Machine-learning estimates, not calculations

4H-silicon carbide, nearest-neighbor Al_{C}–Ag_{Si} pair / ML-predicted HSE06 / binding energy of the complex for (Ag_{Si}-Al_{C})′ from Ag_{Si}′ + Al_{C}× (isolated defects minus complex) 1.9 eV
zinc-blende SiGe, nearest-neighbor Liᵢ–Au_{Si} pair, an ordered alloy / ML-predicted HSE06 / binding energy of the complex for (Au_{Si}-Liᵢ)× from Au_{Si}′ + Liᵢ• (isolated defects minus complex) 0.66 eV
bulk 2H-tungsten diselenide, hydrogen interstitial migration, -1 charge state / surrogate HSE06 / migration barrier 1.04 eV
monoclinic HfO2 (space group P21/c), Br on O's site next to interstitial Li / ML-predicted HSE06 (remark: shallow levels aren't counted) / transition level ε(2−/0) measured from the VBM 5.55 eV
diamond-cubic silicon, migration of the Ga_{Si}–V_{Si} pair, -2 charge state / ML-HSE06 / migration barrier 1.42 eV
theta-alumina, nearest-neighbor Cuᵢ–Coᵢ pair / ML-estimated HSE06 / binding energy of the complex for neutral defects (isolated defects minus complex) 1.6 eV
zinc-blende cadmium telluride, migration of the Zr_{Cd}–V_{Cd} pair, neutral / ML-estimated HSE06 / migration barrier 1.42 eV
zinc-blende gallium antimonide, oxygen interstitial migration, -2 charge state / ML-estimated r²SCAN / migration barrier 1.6 eV
tetragonal rutile tin dioxide, nearest-neighbor Kᵢ–C_{Sn} pair / ML-HSE06 / binding energy of the complex for neutral defects (isolated defects minus complex) 0.81 eV
bixbyite indium oxide, nearest-neighbor C_{O}–As_{In} pair / surrogate HSE06 / binding energy of the complex for Fermi level at the conduction band minimum (isolated defects minus complex) 2.6 eV
cubic yttrium oxide, nearest-neighbor Mg_{Y}–Hf_{Y} pair / surrogate HSE06 / binding energy of the complex for neutral defects (isolated defects minus complex) 4.64 eV
monoclinic zirconia, tungsten interstitial migration, neutral / ML-predicted r²SCAN / migration barrier 2.77 eV
wurtzite aluminum nitride, nearest-neighbor S_{N}–Cd_{Al} pair / ML-predicted HSE06 (remark: shallow levels aren't counted) / transition level ε(0/+) measured from the VBM 0.4 eV
wurtzite zinc oxide (space group P6₃mc), nearest-neighbor In_{Zn}–Ge_{Zn} pair / surrogate HSE06 (remark: shallow levels aren't counted) / transition level ε(+/2+) measured down from the CBM 0.55 eV
cubic boron nitride, nearest-neighbor Mg_{B}–La_{B} pair / ML-estimated HSE06 / binding energy of the complex for neutral defects (isolated defects minus complex) 1.47 eV
rhombohedral lanthanum aluminate, tantalum interstitial migration, +5 charge state / surrogate r²SCAN / migration barrier 3.16 eV
zinc-blende ZnS (space group F4̄3m), nearest-neighbor Naᵢ–Y_{Zn} pair / ML-predicted HSE06 (remark: shallow levels aren't counted) / transition level ε(0/2+) measured from the VBM 2.71 eV
beta-Si3N4 (space group P63/m), Sn on Si's site next to Sr on Si's site / ML-HSE06 (remark: shallow levels aren't counted) / transition level ε(−/0) measured from the VBM 1.75 eV
HZO (space group Pc), nearest-neighbor Oᵢ–Si_{Zr} pair, an ordered alloy / estimated HSE06 / binding energy of the complex for neutral defects (isolated defects minus complex) 0.89 eV
cubic gallium arsenide, nearest-neighbor V_{Ga}–Na_{Ga} pair / ML-predicted HSE06 (remark: shallow levels aren't counted) / transition level ε(3−/2−) measured from the VBM 0.92 eV
IGZO (space group P2/m), nearest-neighbor Si_{In}–Mn_{Zn} pair, an ordered alloy / ML-estimated HSE06 / binding energy of the complex for (Mn_{Zn}-Si_{In})••• from Mn_{Zn}•• + Si_{In}• (isolated defects minus complex) -0.36 eV
calcium fluoride (space group Fm3̄m), nearest-neighbor Hᵢ–Br_{F} pair / ML-predicted HSE06 (remark: shallow levels aren't counted) / transition level ε(−/+) measured from the VBM 6.35 eV
β-gallium oxide, nearest-neighbor Cu_{Ga}–Cl_{O} pair / ML-HSE06 (remark: shallow levels aren't counted) / transition level ε(−/0) measured down from the CBM 1.8 eV
bixbyite scandium oxide, bromine interstitial migration, -1 charge state / ML-r²SCAN / migration barrier 1.68 eV